formula  space group  functional  birefringence at 589 nm
VBrCl  P1  ML-r²SCAN+rVV10 shifted to the HSE06 gap  0.091
InYBr6  C2  ML-r²SCAN+rVV10 shifted to the HSE06 gap  0.039
MnCoTeO6  C2/m  ML-r²SCAN+U shifted to the HSE06 gap  0.53
C7HClKNO4  P2_1/c  ML-r²SCAN+rVV10 shifted to the HSE06 gap  0.72
CrYSbO6  P-31c  ML-r²SCAN+U shifted to the HSE06 gap  0.214
KC4N5  P2_1/c  ML-r²SCAN shifted to the HSE06 gap  0.39
HgMn3Cl8  R-3m  ML-r²SCAN+U+rVV10 shifted to the HSE06 gap  0.066
FrLiCaSe2  Cm  ML-r²SCAN+rVV10 shifted to the HSE06 gap  0.027